InSc₂Na₃S₆ (space group C2/m), point defect V_Sc | ML-DD-RSH-CAM (remark: further charges may be stable) | ε(0/-) − Ev: 1.38 eV
Na₃SbO₃ (space group I4̄3m), point defect Ce_Na | ML-r2SCAN with HSE06 band edges (remark: further charges may be stable) | ε(0/-) − Ev: 3.24 eV
AgSnO₅As (space group C2/c), point defect Si_As | ML-r2SCAN with HSE06 band edges (remark: further charges may be stable) | ε(0/-) − Ev: 1.13 eV
SnMgAg₂S₄ (space group I4̄), point defect Fe_Mg | ML-r2SCAN with HSE06 band edges (remark: further charges may be stable) | ε(0/-) − Ev: 2.24 eV
BaSiB₂O₆ (space group R3̄c), point defect V_O | ML-DD-RSH-CAM (remark: further charges may be stable) | ε(0/-) − Ev: 7.62 eV
orthorhombic silver indium sulfide, point defect Ir_In | ML-r2SCAN with HSE06 band edges (remark: further charges may be stable) | ε(0/-) − Ev: 1.42 eV
AlNdP₂ (space group P4̄m2), point defect Ge_P | ML-hybrid DFT (HSE06) (remark: further charges may be stable; 4f levels left out) | ε(0/-) − Ev: 0.51 eV
Bi₄AgF₁₃ (space group I4̄), point defect N_F | ML-r2SCAN with HSE06 band edges (remark: further charges may be stable) | ε(0/-) − Ev: 1.68 eV
Bi₂S₆O₂₁ (space group P1̄), point defect Eu_Bi | ML-r2SCAN with HSE06 band edges (remark: further charges may be stable) | ε(0/-) − Ev: 3.42 eV
Y₄BaSi₅O₁₇ (space group P2₁/m), point defect Sr_Y | ML-r2SCAN with HSE06 band edges (remark: further charges may be stable) | ε(0/-) − Ev: 1.54 eV
ordered Mg₀.₂₅Cd₀.₂₅Zn₀.₅Se (space group I4̄2m), point defect Li_Zn | ML-r2SCAN+rVV10 with HSE06 band edges (remark: further charges may be stable) | ε(0/-) − Ev: 0.31 eV
C13H19NO7 (space group P21), Al on C's site | ML-r2SCAN with HSE06 band edges (remark: further charges may be stable) | ε(0/-) − Ev: 3.22 eV
MgP₂ (space group P4₃2₁2), point defect B_P | ML-hybrid DFT (HSE06) (remark: further charges may be stable) | ε(0/-) − Ev: 1.25 eV
gamma-calcium orthogermanate, point defect Li_Ca | ML-hybrid DFT (HSE06) (remark: further charges may be stable) | ε(0/-) − Ev: 1.09 eV
Cu6Mg3Sn3Se4S8 (space group Cm), interstitial H | ML-r2SCAN with HSE06 band edges (remark: further charges may be stable) | ε(0/-) − Ev: 1.07 eV
Sc₂GeSe₄ (space group Fd3̄m), point defect Hf_Se | ML-r2SCAN+rVV10 with HSE06 band edges (remark: further charges may be stable) | ε(0/-) − Ev: 0.80 eV
AcIn₂CsI₆ (space group R3), point defect Hᵢ | ML-r2SCAN+rVV10 with HSE06 band edges (remark: further charges may be stable) | ε(0/-) − Ev: 1.16 eV
HfBi₂S₅ (space group Pnma), point defect V_S | ML-DD-RSH-CAM (remark: further charges may be stable) | ε(0/-) − Ev: 1.62 eV
ZrSr₆Se₈ (space group Fm3̄m), point defect Seᵢ | ML-r2SCAN with HSE06 band edges (remark: further charges may be stable) | ε(0/-) − Ev: 2.18 eV
InV₂Tm₂Na₃S₁₅ (space group C2/m), point defect Ca_Tm | ML-r2SCAN+rVV10 with HSE06 band edges (remark: further charges may be stable; 4f levels left out) | ε(0/-) − Ev: 0.57 eV
CrVO4-type indium vanadate, vanadium on the In site | ML-r2SCAN with HSE06 band edges (remark: further charges may be stable) | ε(0/-) − Ev: 3.97 eV
ordered CdSe₀.₂₅S₀.₇₅ (space group R3m), point defect Hᵢ | ML-DD-RSH-CAM (remark: further charges may be stable) | ε(0/-) − Ev: 2.35 eV
CoTiAs (space group F4̄3m), point defect Ge_As | ML-r2SCAN with HSE06 band edges (remark: further charges may be stable) | ε(0/-) − Ev: 0.10 eV
Ag₂MoO₄ (silver molybdate) (space group Fddd), point defect Cr_Mo | ML-DD-RSH-CAM (remark: further charges may be stable) | ε(0/-) − Ev: 1.79 eV
Sc₂Se₃ (scandium(III) selenide) (space group C2/m), point defect La_Sc | ML-r2SCAN with HSE06 band edges (remark: further charges may be stable) | ε(0/-) − Ev: 1.84 eV
AgAl3As2Se2 (space group P-4m2), C on As's site | ML-DD-RSH-CAM (remark: further charges may be stable) | ε(0/-) − Ev: 0.13 eV
BiCu₁₄CrClO₁₀ (space group P1), point defect Zr_Cl | ML-r2SCAN with HSE06 band edges (remark: further charges may be stable) | ε(0/-) − Ev: 1.17 eV
Bi₃SnAl₂K (space group R3m), point defect Al_K | ML-r2SCAN with HSE06 band edges (remark: further charges may be stable) | ε(0/-) − Ev: 0.44 eV
NaS₃ (sodium hexasulfide) (space group P1̄), point defect P_S | ML-hybrid DFT (HSE06) (remark: further charges may be stable) | ε(0/-) − Ev: 1.23 eV
AcO₂ (space group P2₁/c), point defect P_O | ML-hybrid DFT (HSE06) (remark: further charges may be stable) | ε(0/-) − Ev: 2.84 eV
Cs2KScSb2 (space group Ibam), K vacancy | ML-r2SCAN+rVV10 with HSE06 band edges (remark: further charges may be stable) | ε(0/-) − Ev: 0.23 eV
AgRbSe₄ (space group P2₁2₁2₁), point defect Cr_Se | ML-DD-RSH-CAM (remark: further charges may be stable) | ε(0/-) − Ev: 1.41 eV